* amorphous Ge15Sb29As15Bi41: ML-r²SCAN (remark: a learned potential made the glass) εs 36